Values estimated by a neural network for real and hypothetical materials (not first-principles results).

SrAuSnF₇ (strontium gold tin fluoride) (Cmme); ML-G0W0 with spin-orbit coupling; predicted band gap 4.8 eV
SnSe (tin selenide) (Ama2); ML-G0W0 with spin-orbit coupling; predicted band gap 0.8 eV
TlScS₂ (thallium scandium sulfide) (R3̄m); ML-hybrid DFT (HSE06); predicted band gap 1.5 eV
Cd₂SrO₃ (cadmium strontium oxide) (Cmc2₁); ML-hybrid DFT (HSE06); predicted band gap 2.1 eV
K6As2Se5S (P1); ML-hybrid DFT (HSE06); predicted band gap 2.5 eV
Dy₂₁AgAs₇S₈ (Pmn2₁); ML-hybrid DFT (HSE06) (remark: 4f levels left out); predicted band gap 0.0 eV
Sn₃As₆Br₂O₁₇ (P2₁2₁2₁); ML-hybrid DFT (HSE06); predicted band gap 4.1 eV
Li₇Hg₃Te₇Br₇O₁₆ (P1̄); ML-hybrid DFT (HSE06); predicted band gap 3.7 eV
RhIF₂ (P2₁/m); ML-HSE06+D3; predicted band gap 2.0 eV
Ca₂₃B₆C (C2/m); ML-hybrid DFT (HSE06); predicted band gap 0.0 eV
HgC₃NH₄Cl₂ (Pmn2₁); ML-hybrid DFT (HSE06); predicted band gap 3.9 eV
Li7ThAgGe7S16 (P63/mmc); ML-hybrid DFT (HSE06); predicted band gap 1.2 eV